Estimated by a model fitted to DFT

film of La(001) on Ta-terminated TaN(10−11) (tungsten carbide type) / ML-predicted r2SCAN+rVV10 (remark: this method has passed no lab check, and failed one on pairs that react) / interfacial cleavage energy: 2.77 J/m^2
P-62m Pt2Ge(10-10) on P63mc CdBr2(0001) / ML-predicted r2SCAN+rVV10 (remark: this method failed a lab check: work of separation) / work of separation (WoS): 0.34 J/m^2
cubic Cu3Au(111) on top of α-B6O(10-11) / ML-predicted r2SCAN+rVV10 (remark: this method failed a lab check: work of separation) / work of separation (WoS): 2.84 J/m^2
α-Ti3AlC2(0001) on top of hexagonal YSi2(11-20) / ML-predicted r2SCAN+rVV10 / work of separation (WoS): 3.13 J/m^2
tetragonal Mo2N(001) on top of cubic RbF(100) / ML-predicted r2SCAN+rVV10 (remark: this method failed a lab check: work of separation) / work of separation (WoS): 0.6 J/m^2
tetragonal Ba4As2O(001) on top of pyrochlore Gd2Sn2O7(110) / ML-predicted r2SCAN+rVV10 / work of separation (WoS): 1.22 J/m^2
P6/mmm HfB2(10-11) on Pmmn Ag3Sn(021) / ML-predicted r2SCAN+rVV10 / work of separation (WoS): 2.12 J/m^2
R-3m PdCoO2(0001) on Fm-3m K2SnCl6(100) / ML-predicted r2SCAN+rVV10 (remark: this method failed a lab check: work of separation) / work of separation (WoS): 0.74 J/m^2